# Predictions of a model fitted to DFT for real and hypothetical materials

Formula  Theory  Remark  E_form [eV/atom]
amorphous Te-Si-Ge (30 at.% Si and 13 at.% Ge, balance Te)  ML-r2SCAN+D3  a learned potential made the glass  0.04
amorphous tantalum lanthanum silicon oxide (La/(Ta+La+Si) = 0.26, Si/(Ta+La+Si) = 0.13)  ML-DFT-r2SCAN  a learned potential made the glass  -3.15